formula & symmetry & functional & estimated bandgap energy [eV] \\
\hline
CuAu$_{2}$TaTe$_{4}$ & P$\bar{4}$2c & ML-hybrid DFT (HSE06) & 1.6 \\